# Estimates from a network trained on simulations for possibly hypothetical materials (not calculations)

When the (100) surface of BaRuF6 [P-1] (from the bulk band edges) is calculated with ML-DFT-HSE06, the E_vac − E_VBM is 8.1 eV.
When the (001) surface of Sr3Zr2O7 [I4/mmm] (from the bulk band edges) is calculated with ML-DFT-r2SCAN, the E_vac − E_VBM is 4.5 eV.
When the (011) surface of HfSnSe3 [Pnma] (from the bulk band edges) is calculated with ML-DFT-r2SCAN, the E_vac − E_VBM is 5.0 eV.
When the (111) facet of C₁₀H₁₃Br₂N [Fdd2] (from the bulk band edges) is calculated with ML-DFT-r2SCAN, the E_vac − E_VBM is 6.0 eV.
We ran ML-DFT-r2SCAN on the (010) facet of Ga₂O₃ [Pbca] (from the bulk band edges) and found that its E_vac − E_VBM is 8.1 eV.
When the (110) surface of NiNb2O6 [P42/mnm] (from the bulk band edges) is calculated with ML-DFT-HSE06, the E_vac − E_VBM is 8.4 eV.
When the (100) facet of SrBaAsF [P4/nmm] (from the bulk band edges) is calculated with ML-DFT-r2SCAN, the E_vac − E_VBM is 3.1 eV.
When the (010) facet of Mg₄GeN₄ [P1̄] (from the bulk band edges) is calculated with ML-DFT-r2SCAN, the E_vac − E_VBM is 4.8 eV.
We ran ML-DFT-HSE06 on the (011) surface of AcPO4 [P21/c] (from the bulk band edges) and found that its E_vac − E_VBM is 8.1 eV.
When the (110) facet of Ba₂MgP₂ [Cmc2₁] (from the bulk band edges) is calculated with ML-r2SCAN+rVV10, the E_vac − E_VBM is 3.0 eV.
When the (001) facet of Fr₂O [Pnma] (from the bulk band edges) is calculated with ML-DFT-HSE06, the E_vac − E_VBM is 2.3 eV.
When the (100) surface of K2Pb(OH)6 [P21/c] (from the bulk band edges) is calculated with ML-DFT-HSE06, the E_vac − E_VBM is 6.3 eV.
We ran ML-r2SCAN+U on the (010) facet of Cu₂FeAl₃O₈ [P1] (from the bulk band edges) and found that its E_vac − E_VBM is 6.2 eV.
We ran ML-DFT-r2SCAN on the (101) surface of RaSe2O7 [P-1] (from the bulk band edges) and found that its E_vac − E_VBM is 8.1 eV.
When the (0001) facet of LiH₂F₃ [P3m1] (from the bulk band edges) is calculated with ML-r2SCAN+rVV10, the E_vac − E_VBM is 9.6 eV.
We ran ML-r2SCAN+U on the (001) surface of SmNbO4 [C2/m] (from the bulk band edges) (remark: 4f levels left out) and found that its E_vac − E_VBM is 7.1 eV.
When the (110) surface of AgMgAsS3 [P213] (from the bulk band edges) is calculated with ML-r2SCAN+rVV10, the E_vac − E_VBM is 6.3 eV.
When the (102) surface of AgZn2GaO4 [I-42m] (from the bulk band edges) is calculated with ML-DFT-HSE06, the E_vac − E_VBM is 6.6 eV.
We ran ML-DFT-HSE06 on the (100) facet of BaF₃ [C2/c] (from the bulk band edges) and found that its E_vac − E_VBM is 9.0 eV.
When the (101) facet of FeTi₂O₆ [P4₂/mnm] (from the bulk band edges) is calculated with ML-DFT-HSE06, the E_vac − E_VBM is 7.8 eV.
We ran ML-DFT-HSE06 on the (112̄6) facet of TiGeO₃ [R3̄c] (from the bulk band edges) and found that its E_vac − E_VBM is 5.8 eV.
We ran ML-DFT-HSE06 on the (001) facet of Tl₃Y₂BiS₆ [C2/m] (from the bulk band edges) and found that its E_vac − E_VBM is 4.3 eV.
We ran ML-DFT-HSE06 on the (10-12) surface of Na2Cr2O7 [P-3] (from the bulk band edges) and found that its E_vac − E_VBM is 8.8 eV.
When the (010) facet of SrNbF₇ [Pc] (from the bulk band edges) is calculated with ML-DFT-r2SCAN, the E_vac − E_VBM is 10.1 eV.
When the (101) facet of Na₄CoO₃ [Cc] (from the bulk band edges) is calculated with ML-r2SCAN+rVV10, the E_vac − E_VBM is 2.6 eV.
We ran ML-DFT-HSE06 on the (211) facet of SrTiO₃ [Imma] (from the bulk band edges) and found that its E_vac − E_VBM is 7.2 eV.
We ran ML-DFT-r2SCAN on the (100) facet of cubic MgZrF₆ (from the bulk band edges) and found that its E_vac − E_VBM is 10.9 eV.
We ran ML-r2SCAN+rVV10 on the (001) facet of Tl₅Se₂At [I4/mcm] (from the bulk band edges) and found that its E_vac − E_VBM is 4.2 eV.
We ran ML-DFT-HSE06 on the (101̄4) facet of Na₃La₃PaS₈ [R3̄m] (from the bulk band edges) and found that its E_vac − E_VBM is 4.5 eV.
When the (112̄0) facet of NaIrSeS [P3m1] (from the bulk band edges) is calculated with ML-DFT-HSE06, the E_vac − E_VBM is 4.9 eV.
We ran ML-DFT-r2SCAN on the (022̄1) facet of ordered Zr₀.₀₆₂₅Ti₀.₉₃₇₅S₂ [R3̄m] (from the bulk band edges) and found that its E_vac − E_VBM is 6.0 eV.
We ran ML-DFT-HSE06 on the (0001) surface of RbHgGaF6 [P312] (from the bulk band edges) and found that its E_vac − E_VBM is 7.4 eV.